Output of a DFT surrogate (not first-principles results)

Ca2In2As2Se [P6_3/mmc]
functional: ML-r²SCAN+rVV10
predicted band gap: 0.7 eV

CaRhPdAs2 [I-4m2]
functional: ML-r²SCAN
predicted band gap: 0.0 eV

P21/m HfSe3(001) on Pnma BaI2(100)
functional: ML-r²SCAN+rVV10 with HSE06 band edges
valence offset (film less substrate): 1.0 eV

ordered NeIn6As4.5P3.5 [Pbcn]
functional: ML-r²SCAN
shear modulus: 30 GPa

cubic MgPd(110)/tetragonal NbBO4(110) junction
functional: ML-r²SCAN+rVV10
remark: this method failed a lab check
work of separation: 1.4 J/m²

NpO(PO4) [C2/c]
functional: ML-r²SCAN
hole mass: 8 m_e

SiO2/HfO2 (amorphous, oxide dipole layer with Ra/Sn = 50/50)
functional: ML-r²SCAN
remark: a learned potential made the glass; this method failed a lab check; the HfO2 is largely crystalline
threshold shift: -0.75 V

LiLaO2 [R-3m]
functional: ML-r²SCAN
mean lattice thermal conductivity with one isotope of each element at 300 K by the Boltzmann equation in r2SCAN: 4 W/(m K)